Task: estimate the ML-r2SCAN result for monoclinic Ga8Ag2Mg [C2/m].
Answer: real part of the dielectric constant at a wavelength of 633 nm -23.4